Values estimated by a neural network for known or invented materials:

[ML-DFT-PBEsol] Zr5Sn4 in Pnma, (031) surface: work function = 4.11 eV